Properties predicted by machine learning for possibly hypothetical materials (not simulated directly)

When the (10-13) face of CaCu5-type Fe5Th is calculated with an ML model of the study of adsorption in HSE06 (starting from r²SCAN's structures), the HSE06 ΔE_ads(F) is -2.18 eV.
When an Ag antisite on the Bi site in AgBiS2 (#186) is calculated with ML-HSE06 (remark: further charges may be stable), the charge-state transition level (0/1-) referenced to the VBM is 0.03 eV.
When BaFe2H2O10Sb2 (#12) (temp. 300 K) is calculated with ML-r²SCAN+U, the lattice thermal conductivity without isotope scattering is 4.6 W/(m K).
We ran ML-r²SCAN with HSE06 band edges on a Ca monovacancy in CaS4Ti2 (#57) (under the most favorable growth conditions for the defect) (remark: further charges may be stable) and found that its formation energy ΔEf with the Fermi level at the center of the bandgap is 0.24 eV.
When Ni2O8SrV2 (#148) is calculated with ML-r²SCAN+U, the electron effective mass m* is 7.2 mₑ.
We ran ML-r²SCAN with HSE06's shift on non-crystalline Al–Sr–Si–O (21.1 at.% Al, 18.5 at.% Sr, 3.4 at.% Si and 57 at.% O) (remark: a learned potential made the glass; this method failed a lab check) and found that its predicted optical band gap Eg from the Tauc plot is 5.17 eV.
We ran ML-RPBE on the (11-20) surface of Ag2Au4In (R3) and found that its RPBE adsorption energy of COOH is 0.07 eV.
When amorphous Si15Ge12Se73 is calculated with ML-HSE06 (remark: a learned potential made the glass), the predicted electronic gap not counting tail states is 2.54 eV.
When the (10-11) face of NdRbTe2 (#166) is calculated with an ML model of the study of adsorption in HSE06 (starting from r²SCAN+rVV10's structures), the ΔE_ads(CO) at the HSE06 level is -0.43 eV.
When CsH6IrRb2 (#225) (temperature: 300) is calculated with ML-r²SCAN, the isotope-pure κph at T = 300 K, averaged over directions (BTE, r2SCAN) is 2.85 W/(m K).
When MgTe3Zn2 (#36) (temperature: 300) is calculated with ML-r²SCAN, the isotope-pure κph at T = 300 K, averaged over directions (BTE, r2SCAN) is 11.3 W/(m K).
We ran ML-HSE06 + spin-orbit coupling on Al0.5Ga0.5As/In0.25Ga0.75As0.8125Sb0.1875 on InP(001) (remark: this method failed a lab check) and found that its valence band offset of the first layer with respect to the second layer is -0.32 eV.
We ran ML-r²SCAN on a learned potential's paths on O vacancy diffusion in GaI3O9 (#173) (ion charge: -2, path: the easiest) and found that its migration barrier is 0.69 eV.
When Re vacancy diffusion in ReV6 (#148) (path: the easiest) is calculated with ML-r²SCAN on a learned potential's paths, the migration barrier is 2.62 eV.
When Im-3m V(110) on Fm-3m SrF2(111), fit 3 is calculated with ML-r²SCAN+rVV10 with HSE06 band edges (remark: this method failed a lab check), the n-type Schottky barrier height is 2.21 eV.
When AsIn3S6 (#12) is calculated with ML-r²SCAN+rVV10 (remark: without LO-TO splitting), the highest Γ-point phonon frequency is 355 cm⁻¹.
When a neutral O monovacancy in Mg2O4Ti (#227) (oxygen-rich environment) is calculated with ML-r²SCAN, the formation energy is 6.89 eV.
When LaCoNi4 (P6/mmm) is calculated with ML-r²SCAN, the plasma frequency ωp is 3.50 eV.
We ran ML-r²SCAN on MnRu7Si8 (R3) and found that its ρ(300 K) is 87 μΩ-cm.
We ran ML-HSE06 on the (100) face of GeOs4Si3 (#4) (from the bulk band edges) and found that its ionization potential (IP) is 4.86 eV.
We ran ML-r²SCAN on Cd2ZrF8 (I-42m) and found that its rigidity modulus is 26.6 GPa.
We ran ML-HSE06 on BaCrSi4O10 (P4/ncc) and found that its electronic dielectric constant is 2.56.
When the (001) face of Cd2HgSb4Zn (#7) is calculated with an ML model of the study of adsorption in HSE06 (starting from r²SCAN's structures), the HSE06 ΔE_ads(S) is 0.16 eV.
When Ca3F3O4P (#146) is calculated with ML-r²SCAN, the predicted VBM–CBM gap is 6.17 eV.